Formula; Space group; Method; Result
Al2Te2Se; No. 20; ML-r²SCAN; electronic permittivity by r2SCAN 6.23
AlMnO3; No. 148; ML-HSE; electronic permittivity 5.03
Pd2SeO4; No. 38; ML-r²SCAN; electronic permittivity 7.00
Mg2ZnTe3; No. 32; ML-HSE; electronic permittivity 5.60
MgGa2SnN4; Pmn21; ML-r²SCANh; electronic permittivity 5.26
CuTiO3; No. 15; ML-HSE; electronic permittivity 5.19
KNaTiF6; No. 33; ML-r²SCAN; electronic permittivity 2.09
Ca2YVO6; No. 14; ML-r²SCANh; electronic permittivity 4.93
Mg3Th2ZrN6; No. 9; ML-HSE; electronic permittivity 6.67
Na2Cu3Hf4O12; No. 2; ML-HSE; electronic permittivity 3.87
CaSnP2; No. 92; ML-r²SCAN; electronic permittivity by r2SCAN 8.9
ordered BaTe0.25S0.75; No. 47; ML-r²SCAN and r²SCAN+rVV10; electronic permittivity 4.71